## film of CaAg (010) on cubic SrZrO3 (100), lattice match 3
ML-r²SCAN+rVV10 results
remark: this method failed a lab check
ideal work of separation (W_sep): 1.3 J/m^2

## Zr4SrN3 (P6_3/mmc, no. 194), (10-10) surface
ML-r2SCAN results
E_vac − E_F: 2.8 eV

## glassy Co-Ta-W (34 at.% Ta and 6 at.% W, balance Co)
ML-r2SCAN results
remark: a learned potential made the glass; the modulus is about 15% above a fully relaxed glass's
Young modulus: 170 GPa

## Sr2In2O5 (Pmm2, no. 25)
ML-HSE06 results
predicted band gap: 2.2 eV